Surrogate-model predictions

ML-estimated r2SCAN+rVV10 run on cubic beryllium selenide (110) with a zircon-type hafnium silicate (101) overlayer finished: work of separation (WoS) = 1.06 J/m2
ML-estimated r2SCAN+rVV10 run on I4/m Ti5Te4(100) on P63mc MoN(11-20) finished: work of separation (WoS) = 1.96 J/m2
ML-estimated r2SCAN+rVV10 run on fcc platinum(110) with a tetragonal molybdenum disilicide (110) overlayer finished: work of separation (WoS) = 4.87 J/m2
ML-estimated r2SCAN+rVV10 run on F-43m SiC(110) on Fm-3m Mg2Ge(110) finished: work of separation (WoS) = 2.27 J/m2
ML-estimated r2SCAN+rVV10 run on tetragonal KInTe2(110) with a hexagonal niobium diboride (11-20) overlayer (remark: this method failed a lab check: work of separation) finished: work of separation (WoS) = 1.29 J/m2
ML-estimated r2SCAN+rVV10 run on hexagonal Ti2AlC(0001) with a hexagonal Y5Ge3(0001) overlayer finished: work of separation (WoS) = 3.27 J/m2
ML-estimated r2SCAN+rVV10 run on gallium selenide (0001) (P63/mmc) with a hexagonal strontium(0001) overlayer (remark: this method failed a lab check: work of separation) finished: work of separation (WoS) = 0.8 J/m2
ML-estimated r2SCAN+rVV10 run on Fd-3m YPt2(111) on Im-3m Na(110) finished: work of separation (WoS) = 1.61 J/m2
ML-estimated r2SCAN+rVV10 run on pyrite-type copper disulfide (110) with an orthorhombic dimolybdenum carbide (010) overlayer finished: work of separation (WoS) = 3.29 J/m2
ML-estimated r2SCAN+rVV10 run on Pm-3m ScAl3(111) on P-6m2 WC(11-20) finished: work of separation (WoS) = 4.1 J/m2
ML-estimated r2SCAN+rVV10 run on orthorhombic strontium zinc oxide (100) with a cubic Pd3Sn(110) overlayer (remark: this method failed a lab check: work of separation) finished: work of separation (WoS) = 1.01 J/m2
ML-estimated r2SCAN+rVV10 run on hexagonal titanium diboride (10-11) with a C40 niobium digermanide (10-11) overlayer finished: work of separation (WoS) = 2.7 J/m2
ML-estimated r2SCAN+rVV10 run on CuPd(110) on top of aluminum fluoride (11−20) (rhombohedral trifluoride type) (remark: this method failed a lab check: a work of adhesion's change between two substrates) finished: interfacial cleavage energy = 0.33 J/m2
ML-estimated r2SCAN+rVV10 run on rhombohedral RbNdS2(10-11) with a fcc copper(100) overlayer (remark: this method failed a lab check: work of separation) finished: work of separation (WoS) = 0.71 J/m2
ML-estimated r2SCAN+rVV10 run on cuprite cuprous oxide (111) with a B2 TiTc(100) overlayer (remark: this method failed a lab check: work of separation) finished: work of separation (WoS) = 3.4 J/m2
ML-estimated r2SCAN+rVV10 run on CuZn(110) on top of lanthanum oxyorthosilicate (100) (X1 oxyorthosilicate type) (remark: this method failed a lab check: a work of adhesion's change between two substrates) finished: interfacial cleavage energy = 0.84 J/m2